Panel (b): FeIr2 (P63/mmc, no. 194), room-temperature ML-estimated enthalpy of formation from the elements -0.12 eV/atom.
This thesis concerns TeH, which has an ML-estimated formation enthalpy of 0.02 eV/atom.
Yes — the room-temperature ML-estimated formation enthalpy of Cr4Ga11 is -0.18 eV/atom.
Product: Cs3CaH5
ML-estimated enthalpy of formation: -0.35 eV/atom
At ambient conditions the ML-estimated formation enthalpy of Rb2NaPrF6 is -3.55 eV/at..
Near room temperature, the ML-estimated formation enthalpy per atom of AlSi is -0.04 eV/atom.
Exercise 4. Use the fact that the ML-estimated formation enthalpy of LiSe is -1.0 eV/atom.
For Si2Co3: ML-estimated formation enthalpy ≈ -0.43 eV/atom
The room-temperature ML-estimated formation enthalpy in Y2CaO4 is -3.65 eV atom⁻¹.